Machine-learning estimates, not calculations

tetragonal CoSn2(101)/C11b TaNi2(001) interface by ML-estimated r2SCAN+rVV10 → work of separation per unit area 3.2 J m⁻²
P-3m1 PtSe2(0001) on P213 RuSi(100) by ML-estimated r2SCAN+rVV10 (remark: this method failed a lab check: work of separation) → work of separation per unit area 1.3 J m⁻²